Surrogate-model predictions

According to estimated HSE06, the Sn-on-Al substitution next to a single C atom replacing N in wurtzite AlN has a pair binding energy (C_N(0) + Sn_Al(+1) → C_N–Sn_Al(+1)) of 0.63 eV.

According to ML-predicted HSE06, a single Be interstitial with substitutional Lu on the Si site as its nearest neighbour in beta-Si3N4 in P63/m has a binding energy associated with Lu_Si(-1) + Be_i(+2) → Lu_Si–Be_i(+1) of 2.07 eV.

At the ML-predicted HSE06 level, Sb on Ge's site next to W on Ge's site in argutite (GeO2) shows a reaction energy gain for Sb_Ge(+1) + W_Ge(0) → Sb_Ge–W_Ge(+1) of 0.14 eV.

According to surrogate HSE06, a complex of a single O vacancy and the Ca-on-Al substitution at nearest-neighbour separation in theta-Al2O3 in C2/m (remark: shallow levels aren't counted) has a thermodynamic charge transition level (+1/-1) from the valence band of 4.06 eV.

At the ML-HSE06 level, Hf on the Ga sublattice directly beside the Co interstitial in β-Ga2O3 shows a neutral complex dissociation energy of -0.49 eV.

At the surrogate HSE06 level, the first-neighbour pair formed by one N atom in place of a host O atom and an extra Cl atom between lattice sites in monoclinic ZrO2 in P21/c (remark: shallow levels aren't counted) shows a position of the 0/-1 level above the VBM of 3.02 eV.

According to ML-predicted HSE, an interstitial vanadium atom complexed with an Al substitutional on Sn in alpha-stannous oxide in P4/nmm has a pair binding energy (neutral defects, > 0 is attractive) of 1.4 eV.

At the ML-HSE06 level, the O interstitial immediately neighbouring Sr at a site normally held by B in BN in F-43m (remark: shallow levels aren't counted) shows a -1/-3 thermodynamic level (from VBM) of 4.76 eV.

According to ML-r2SCAN, the W_Si–V_Si complex with charge -2 in SiC in P63mc (4H) has an activation energy for migration of 4.01 eV.

According to ML-HSE06, a complex of lanthanum on the gallium site and phosphorus in place of one zinc atom in InGaZnO4 in P2/m (an ordered alloy) has a binding energy of the pair in charge state +1 of 0.34 eV.

According to ML-r2SCAN, migration of interstitial Fe in TiO2 in P42/mnm (rutile, charge +2) has a migration barrier of 1.26 eV.

At the ML-predicted HSE06 level, the P_Hf-Li_i pair in monoclinic HfO2 shows a pair binding energy for a Fermi level at the host's own trapped hole's level of 0.53 eV.

According to surrogate r2SCAN, interstitially diffusing P in charge state +3 in SiGe in F-43m (ordered zinc-blende) has a diffusion barrier of 1.26 eV.

At the ML-HSE06 level, Li on Be's site next to Re on Be's site in wurtzite BeO in P63mc (remark: shallow levels aren't counted) shows a transition level above valence band (0/-1) of 6.82 eV.

According to surrogate HSE06, Cl on O's site next to interstitial Li in bixbyite In2O3 has a binding energy (positive if they attract) (Fermi level at the host's own trapped hole's level) of -0.29 eV.

At the ML-estimated r2SCAN level, the interstitial N atom in the -1 charge state in YF3 (orthorhombic) shows a diffusion barrier of 0.79 eV.

According to ML-predicted HSE06, a complex of substitutional silicon on the zirconium sublattice and interstitial beryllium in HfZrO4 in Pc (an ordered alloy) has a stabilization energy of the pair in Si_Zr(0) + Be_i(0) → Si_Zr–Be_i(0) of 1.55 eV.

At the ML-predicted HSE06 level, the Si-on-Ca substitution in the first coordination shell of the Sr-on-Ca substitution in fluorite CaF2 shows a fixed-charge binding energy (q = +2) of 0.37 eV.

According to ML-predicted HSE06, the 1NN complex of substitutional Si on the Mo site with Zr occupying one Mo site in 2H-MoS2 in P63/mmc has a binding energy for Si_Mo(0) + Zr_Mo(-2) + h⁺ → Si_Mo–Zr_Mo(-1) of 0.47 eV.

According to ML-predicted HSE06, a vacant Y site beside As in place of one O atom in cubic Y2O3 in Ia-3 (remark: shallow levels aren't counted) has an energy of the -1/-2 transition below the conduction band bottom of 2.47 eV.

According to estimated HSE, S on O's site next to interstitial vanadium (V, which isn't a vacancy) in α-quartz SiO2 in P3221 (remark: shallow levels aren't counted) has a transition level below conduction band (+1/0) of 2.42 eV.

At the ML-predicted HSE06 level, the As_N-F_i pair in wurtzite GaN shows a binding energy with pair and constituents neutral of 0.71 eV.

According to estimated r2SCAN, the +1 state of mobile interstitial K in Ge in Fd-3m (diamond-cubic) has a kinetic barrier to long-range diffusion of 1.28 eV.

According to ML-HSE06, an extra F atom between lattice sites adjacent to substitutional Ti on the Zn site in cubic ZnTe has a charge-neutral pair binding energy of 1.2 eV.